Estimates, from a fitted model

# ML-estimated band gap [eV]; ML-estimated Debye temperature [K]; ML-estimated high-frequency relative permittivity; ML-estimated linear thermal expansion coefficient [10⁻⁶/K]
Na4OsRuO6 (No. 12) | 0.31, 388, 6.5, 18.2
Ba2ZnTeO6 | 3.66, 382, 3.90, 13.3
GeB2Se3F2 | 2.48, 205, 5.00, 15.5
CdMn2O4 (I41/amd) | 1.96, 426, 4.89, 7.7
Cu4Ta2S11 | 2.18, 240, 6.0, 13.1
Al0.03In0.97Sb | 0.26, 206, 15.0, 5.3
TbKZnSe3 | 2.47, 201, 5.3, 19.2
SnSe2S6 | 1.96, 189, 6.4, 19.7